Surrogate-model predictions

| Compound | Method | Remark | Work of separation [J/m²] |
|---|---|---|---|
| P6/mmm LaZn5 (11-21)/I4/mmm Ba2ZnN2 (101) interface | ML-estimated r²SCAN+rVV10 | this method failed a lab check: work of separation | 1.26 |
| C2/m Nb6C5 (021)/Pm-3m ThRh3 (110) interface | ML-estimated r²SCAN+rVV10 | - | 4.22 |
| P4/mmm TiAlN2(001) [rock salt (100)] on Pnnm FeAs2(101) | ML-estimated r²SCAN+rVV10 | this method failed a lab check: work of separation | 2.28 |
| Pnnm NiSb2(101) on R-3m CuRhO2(10-14) | ML-estimated r²SCAN+rVV10 | this method failed a lab check: work of separation | 1.63 |
| film of Pt (111) on TaSi2 (10−11) | ML-estimated r²SCAN+rVV10 | this method has passed no lab check, and failed one on pairs that react | 4.39 |
| Cmcm ScGe (010)/R-3m Bi2Te2Se (0001) interface | ML-estimated r²SCAN+rVV10 | this method failed a lab check: work of separation | 0.95 |
| Pm-3m HfRu (100)/P6_3/mmc La (0001) interface | ML-estimated r²SCAN+rVV10 | - | 4.22 |
| Fm-3m Ar (100)/C2/m Al2O3 (100) interface | ML-estimated r²SCAN+rVV10 | - | 0.17 |